Zr (space group P63/mmc), dilute Ir solute; ML-r2SCAN meta-GGA; E_sol relative to the pure solute element: -0.6 eV